1. VBiO₄ in I4₁/amd, no. 141, Si incorporated on the vanadium sublattice (Si_V), in the growth that favours it most: ML-r²SCAN with HSE06 band edges (remark: further charges may be stable) defect formation energy with E_F halfway between the VBM and CBM 0.20 eV
2. GaSiPSe in R3m, no. 160: ML-r²SCAN+rVV10, quasi-harmonic to first order α_V/3 at room temperature (r2SCAN) 7.2 ×10⁻⁶ K⁻¹
3. OsNaKCl₃F₃ in P422, no. 89: ML-r²SCAN+rVV10 and PBEsol static ε_r 5.87
4. two-layer HfTe₃: ML-r²SCAN+rVV10 (remark: this method failed a lab check) work of separation W_sep 0.381 J/m²
5. ScN in Fm3̄m, no. 225, (210) surface plane, from the bulk band edges: ML-hybrid DFT (HSE06) E_vac − E_VBM 3.91 eV
6. RhPO4 in I41md: ML-DFT (r2SCAN) hole effective mass m_h* 2.44 m₀
7. Fe₂BiYO₆ in R3, no. 146, Fe self-interstitial (Feᵢ), in the growth that favours it most: ML-r²SCAN with HSE06 band edges (remark: further charges may be stable) defect formation energy with E_F halfway between the VBM and CBM 2.52 eV
8. ZrHf₉Ge₄N₇ in Cm, no. 8: ML-DFT (PBEsol) formation energy per atom -1.40 eV per atom
9. MnSi2Ni3AsN2 in P4/mmm: ML-DFT (r2SCAN) predicted band gap E_g 0.00 eV
10. InₓGa₁₋ₓAs (x = 0.25)/GaP₁₋ₓSbₓ (x = 0.625) heterojunction on a (001) InP substrate: ML-HSE06 + SOC (remark: this method failed a lab check) CBO (GaP₀.₃₇₅Sb₀.₆₂₅ − In₀.₂₅Ga₀.₇₅As) 0.64 eV
11. PdMg₂P₃ in P2₁/c, no. 14: ML-r²SCAN+rVV10 plasma frequency 2.68 eV
12. NbMg₂N₃ in C2/c, no. 15, W incorporated on the Nb sublattice (W_Nb): ML-hybrid DFT (HSE06) (remark: further charges may be stable) (+/0) CTL above the VBM 2.05 eV
13. YLu₅N₄ in P3̄m1, no. 164: ML-hybrid DFT (HSE06) predicted band gap E_g 0.00 eV
14. NbSc₂C₂N in P3̄m1, no. 164: ML-DFT (r2SCAN) formation energy per atom -1.21 eV per atom
15. GaIrRuMn in F4̄3m, no. 216: ML-DFT (r2SCAN) formation energy per atom -0.43 eV per atom
16. BeSiAs₂ in I4̄2d, no. 122, (110) surface plane: ML-DFT (r2SCAN) E_vac − E_VBM 5.45 eV